Machine-learning estimates, not calculations

Formula, Method, Separation work [J m-2]
Mo₂C(010) grown on Nb₃Sn(110), estimated r²SCAN+rVV10, 5.26
P4/mmm PdHg(110) on Fm-3m YH2(111), estimated r²SCAN+rVV10, 1.74